Machine-learning estimates, not calculations

Crystal & Functional & Remark & Result \\
\hline
I41/a CaZnF4(101) on C2/c BiO2(001) & ML-estimated r2SCAN+rVV10 & - & interface separation energy 0.89 J/m2 \\
Pm-3m NbRh3(100) on I4/mmm TiAl3(101) & ML-estimated r2SCAN+rVV10 & - & interface separation energy 4.64 J/m2 \\
orthorhombic OsSb₂ (110) on top of hexagonal PbI₂ (0001) & ML-estimated r2SCAN+rVV10 & - & interface separation energy 0.25 J/m2 \\
P6/mmm FeSn(0001) on F-43m ScPtSb(110) & ML-estimated r2SCAN+rVV10 & this method failed a lab check: work of separation & interface separation energy 2 J/m2 \\
hexagonal Pd₂Si (101̄0) on top of trigonal HfTe₂ (0001) & ML-estimated r2SCAN+rVV10 & - & interface separation energy 0.91 J/m2 \\
hexagonal Cd (101̄0) on top of orthorhombic CaZrO₃ (010) & ML-estimated r2SCAN+rVV10 & this method failed a lab check: work of separation & interface separation energy 0.83 J/m2 \\
trigonal Ni₂In₃ (011̄1) on top of rhombohedral Ba₂BiSbO₆ (011̄2) & ML-estimated r2SCAN+rVV10 & this method failed a lab check: work of separation & interface separation energy 0.72 J/m2 \\
Nb(110) on PbWO4(101) (scheelite structure) & ML-estimated r2SCAN+rVV10 & this method failed a lab check: a work of adhesion's change between two substrates & work of interfacial separation per unit area 1.14 J/m2 \\